Predictions of a model fitted to DFT for materials that may not exist

When amorphous Sb18Ga21Se48Te13 is calculated with an ML model of a learned potential, the density is 5.07 g/cm³.

We ran an ML model of a learned potential on a-Ge25Si17Te8Se50 and found that its density is 4.01 g/cm³.

We ran an ML model of a learned potential on amorphous Se59Y41 oxynitride with 38% N and found that its density is 4.61 g/cm³.

We ran an ML model of a learned potential on amorphous 43.1Al2O3-20.7La2O3-27.6SiO2-8.6Ta2O5 (mol%) and found that its density is 4.41 g/cm³.

We ran an ML model of a learned potential on amorphous Mg80La20 oxide and found that its density is 3.94 g/cm³.

When a-Ge52Te7Ga41 is calculated with an ML model of a learned potential, the density is 4.92 g/cm³.

When amorphous 63.5SrO-10.6Ta2O5-18.8SiO2-7.1Al2O3 (mol%) is calculated with an ML model of a learned potential, the density is 4.75 g/cm³.

When amorphous As89La11 oxide is calculated with an ML model of a learned potential, the density is 3.88 g/cm³.

We ran an ML model of a learned potential on a-Si0.74Sc0.13Ti0.07Al0.06O1.766N0.093 and found that its density is 2.45 g/cm³.

We ran an ML model of a learned potential on amorphous As29Ge23Se35Te13 and found that its density is 4.55 g/cm³.

When a-As29Se71 is calculated with an ML model of a learned potential, the density is 4.21 g/cm³.

When amorphous As50Ge10Se40 is calculated with an ML model of a learned potential, the density is 4.31 g/cm³.

We ran an ML model of a learned potential on a-As44Ga16S40 and found that its density is 3.73 g/cm³.

We ran an ML model of a learned potential on a-Si0.62Y0.38O0.962N0.565 and found that its density is 3.79 g/cm³.

When amorphous 48Al2O3-45Ga2O3-7La2O3 (mol%) is calculated with an ML model of a learned potential, the density is 3.88 g/cm³.

When amorphous Si50La34Mg16 oxide is calculated with an ML model of a learned potential, the density is 4.04 g/cm³.

We ran an ML model of a learned potential on amorphous Sb36Si15Te49 and found that its density is 5.32 g/cm³.

When amorphous 33.6Al2O3-30.3Sc2O3-23SiO2-13.1TiO2 (mol%) is calculated with an ML model of a learned potential, the density is 3.20 g/cm³.

We ran an ML model of a learned potential on amorphous 36.1Al2O3-50.3SiO2-13.6TiO2 (mol%) and found that its density is 2.63 g/cm³.

When amorphous Te37Si6Se57 is calculated with an ML model of a learned potential, the density is 4.66 g/cm³.

We ran an ML model of a learned potential on amorphous 88SiO2-12SrO (mol%) and found that its density is 2.48 g/cm³.

We ran an ML model of a learned potential on a-Ge32Sb25S38Si5 and found that its density is 4.11 g/cm³.

We ran an ML model of a learned potential on amorphous 65.6SiO2-19MgO-5.8Ta2O5-9.5TiO2 (mol%) and found that its density is 3.03 g/cm³.

When a-Ge21Al15S64 is calculated with an ML model of a learned potential, the density is 2.53 g/cm³.